monoclinic CsAl9O14 in P21/c was studied in ML-r2SCAN shifted to the HSE06 gap, where its absorption threshold for vertical transitions at α = 10 μm⁻¹ equals 8.04 eV.
monoclinic Pu6Np4Tl15Sb5S30 in C2/m was studied in ML-r2SCAN+rVV10, where its gap to the next-higher conduction band in the same spin channel equals 0.01 eV.